crystal & space group & method & remark & result \\
\hline
Sr2CaWO6 & P21/c & ML-hybrid DFT (HSE06) & - & predicted E$_{g}$^dir (with SOC) 4.62 eV \\
Fm-3m RbF(100) on Pnma Ca2Si(001) & - & ML-r²SCAN+rVV10 with HSE06 band edges & - & conduction band offset ΔE$_{c}$ (positive if lower in Ca$_{2}$Si) 0.02 eV \\
In$_{6}$Fe$_{3}$WN$_{11}$ & Pna2$_{1}$ & ML-r²SCAN shifted to the HSE06 gap & - & optical absorption edge at 1 μm⁻¹ (direct transitions only) 2.23 eV \\
MnGeTeO$_{6}$ & P321 & ML-HSE06+D3 & - & magnetic moment per atom 0.000 μ_B/atom \\
NiAgIn$_{2}$ & Imm2 & ML-DFT (r2SCAN) & - & C12 70 GPa \\
Cr3Se2N & P4132 & ML-DFT (r2SCAN) & - & v$_{F}$,rms 1.44 ×10⁵ m/s \\
Fm$\bar{3}$m platinum(100) grown on Cmcm SrSn(010), lattice match 2 & - & ML-r²SCAN+rVV10 & - & work function of Pt minus that of SrSn 3.53 eV \\
TiIrPt & I4/mmm & ML-DFT (r2SCAN) & - & C13 196 GPa \\
Mo$_{3}$OF$_{5}$ & Cm & ML-r²SCAN+U & - & ΔE to next VB (same spin) 0.195 eV \\
CdSiN$_{2}$ & Pna2$_{1}$ & ML-DFT (r2SCAN) & - & polaron mass for holes 2.03 m₀ \\
Gd$_{4}$Ni$_{13}$C$_{4}$ & Cmmm & ML-DFT (r2SCAN) & - & spectral reflectance R(λ) at 633 nm 53.5 % \\
Hf$_{3}$Sn$_{2}$P & Immm & ML-DFT (r2SCAN) & - & spectral reflectance R(λ) at 650 nm 49.2 % \\
Sc$_{4}$Pt$_{7}$Si$_{2}$ & Pbam & ML-DFT (r2SCAN) & - & C33 275 GPa \\
Ru4CTe5 & C2/m & ML-r²SCAN+rVV10 & - & spectral reflectance R(λ) at 650 nm 47.7 % \\
WN$_{2}$ & P6$_{3}$/mmc & ML-DFT (r2SCAN) & - & r²SCAN bandgap excluding SOC 1.13 eV \\
double perovskite Ba$_{2}$LuNbO$_{6}$ & - & ML-r²SCAN with spin–orbit coupling & - & spin-splitting coefficient α$_{CB}$ 0.0000 eV Å \\
RhZn2Ga & P63/mmc & ML-DFT (r2SCAN) & - & ε$_{2}$ at 633 nm 10.3 \\
CuPd(110)/corundum-type indium oxide (01$\bar{1}$2) & - & ML-r²SCAN+rVV10 & this method failed a lab check & work of adhesion W$_{ad}$ (at most 2γ_metal) 1.77 J m-2 \\
YMgAuMn & F-43m & ML-DFT (r2SCAN) & - & Im ε$_{inter}$ at ħω = 1 eV 30.6 \\
As$_{3}$SiO$_{8}$ & P3$_{2}$21 & ML-DFT (r2SCAN) & - & lattice vibrational free energy at 298 K 54 meV atom⁻¹ \\
Li3UO2F5 & I41/a & ML-r²SCAN shifted to the HSE06 gap & - & birefringence at a wavelength of 589 nm 0.076 \\
AsMoO$_{4}$ & P$\bar{1}$ & ML-r²SCAN+U & - & lattice vibrational free energy at 100 K 69.1 meV atom⁻¹ \\
La$_{3}$Pt$_{8}$Ga & R3m & ML-DFT (r2SCAN) & - & formation energy with SOC -0.98 eV per atom \\
ordered Ba$_{0.5}$Sr$_{0.5}$F$_{2}$ & P4/mmm & ML-DFT (r2SCAN) & - & predicted bandgap volume deformation potential α$_{V}$ -3.25 eV \\